Estimates, from a fitted model

Columns: ML-estimated Debye temperature [K]; ML-estimated Young's modulus [GPa]; ML-estimated thermal conductivity [W/m·K]
La2Re3Ge5, 287, 170, 2.8
GeMo (Pnma), 468, 260, 10
Ti2.7Hf0.3SiC2, 711, 330, 30
V2P4O13, 486, 100, 4.6
MnAsS3, 251, 48, 2.8
Ga3Fe27O14, 431, 170, 4.3
La7Ni4.31Ge3.69Mg6, 235, 70, 3.0
Gd26Fe8Ge9, 217, 79, 1.7
ZnSrLa2O6, 378, 140, 2.3
TeSb3, 185, 52, 1.1
CoCu, 386, 160, 110
SrCu2P1.76Sb0.24, 285, 100, 14
Co0.86Fe1.14CrGa, 419, 190, 5.8
Nb0.1Ta0.9, 252, 180, 50
Er2Si2Mg, 381, 150, 17
V2TiMgSb2, 307, 130, 3.5
PRuRh (Pnma), 356, 240, 8
MoAg9ZrEr2Sr21, 151, 26, 0.68
InClS, 197, 36, 2.0
Au3Bi3Mn6N10, 288, 120, 4.4
RuCuHf (Ima2), 301, 190, 17
Yb0.94Ce0.06Pb3, 133, 51, 20
Pt1.84Fe0.16TiGa, 246, 150, 6.9
Y2B2Mo2Rh, 361, 180, 8
AlMo2C, 510, 280, 28
PtNi7 (Fm-3m), 409, 220, 120
Co2Ca3S6, 307, 69, 2.0
PH5, 231, 7.7, 3.9
Sc3CoAu (Pm-3m), 272, 110, 2.7
LuF2Sn, 243, 79, 30
LuGa4Si2Rh, 325, 140, 16
ScTaCo4, 383, 230, 15